The following values are all machine-learning estimates of the named functional's results, rather than calculations or measurements. Some random noise has been added.

The ML-predicted HSE06 hybrid DFT binding energy E_b (neutral defects, > 0 is attractive) for a Be–Cu defect pair (Be_{Ge}–Cu_{i}) in zincblende Si0.5Ge0.5 (chemically ordered alloy) is 1.8 eV.
For the aluminum–ruthenium complex (Al(i)–Ru(i)) in sinoite (Si2N2O), the binding energy for neutral defects (positive means attraction) expected from ML-predicted HSE06 hybrid DFT is about 2.7 eV.
Within the ML-predicted r2SCAN meta-GGA approximation, the energy of segregation (dopant at the optimal interface site minus dopant in the semiconductor) for S at a site normally held by Si in the interfacial region of Hf₅Ge₃/Si(111) (remark: an idealized interface) takes the value -2.91 eV.
Question: For the H–W complex (H(i)–W(i)) in 2H-molybdenum(IV) sulfide (P63/mmc, hexagonal), what is the association energy for neutral defects (positive = bound) in ML-predicted HSE06 hybrid DFT? Answer: 1.5 eV.
ML-predicted r2SCAN meta-GGA predicts the solute segregation energy (energy with the dopant at its preferred interface site less that with it in the semiconductor) for the Sn_Si substitutional defect placed at the CaGe (CrB type)-on-Si(001) interface (remark: an idealized interface) to be -0.84 eV.
When the Ta(110)/Al-terminated Ti₂AlN(0001) (211 MAX structure) interface with 2.6e14 atoms/cm² of O (remark: not checked against measurements) is treated with ML-predicted r2SCAN meta-GGA, the work of separation (relaxed, with the impurity staying on whichever surface gives the lower energy) is about 2.8 J m⁻².
For an interstitial Zn atom held at a vacancy decorated with one Se on adjacent substitutional sites in silicon, ML-predicted HSE06 hybrid DFT gives the interstitial detachment energy (cost of moving the added interstitial far from the cluster, all species neutral) as 4.82 eV.
As for Na on Sn's site next to interstitial Mo in alpha-SnO (P4/nmm), the complex binding energy for neutral defects (energy released on pairing) with ML-predicted HSE06 hybrid DFT comes out at 0.94 eV.
We consider the silver–tungsten complex (Ag(Si)–W(Si)) in zinc-blende Si0.5Ge0.5 (an ordered alloy), for which the ML-predicted HSE06 hybrid DFT binding energy Eb for neutral defects (> 0 is attractive) is 0.6 eV.
For the relaxed work of separation of the Ru(0001)/La₂SiO₅(1̄01) (X1 oxyorthosilicate structure) stack with Cl impurities at 1.4e15 cm⁻² between the layers (remark: this method failed a lab check: a work of adhesion's change between two substrates), ML-predicted r²SCAN+rVV10 yields 1.0 J m⁻².
Within the ML-predicted HSE06 hybrid DFT approximation, the E_bind (positive means attraction) for neutral defects for a substitutional chromium impurity next to a substitutional nitrogen impurity (Cr_Si–N_Si) in diamond cubic Si (Fd-3m) takes the value about 2.3 eV.
For the Mn_i defect at an interface site in the Ca (fcc)/SiGe(110) stack (remark: an idealized interface), we find the ML-predicted r2SCAN meta-GGA segregation energy per atom (most stable interface position minus a position inside the semiconductor) to be -1.29 eV.
In ML-predicted HSE06 hybrid DFT, the binding energy E$_b$ (energy released on pairing) for neutral pair from neutral constituents associated with Zr on Si's site next to interstitial Sc in diamond cubic Si (Fd-3m) is 1.6 eV.
The ML-predicted HSE06 hybrid DFT number for the pairing energy for neutral pair from neutral constituents (positive = bound) of Ba on Ti's site next to Sr on Ti's site in rutile TiO2 (P42/mnm) is 0.52 eV.
